HgS4Zn3 (I-42m, #121) was studied in ML-r2SCAN, quasi-harmonic to first order, where its direction-averaged linear expansion coefficient α_L(300 K) computed with the r2SCAN functional equals 7.2 ppm/K.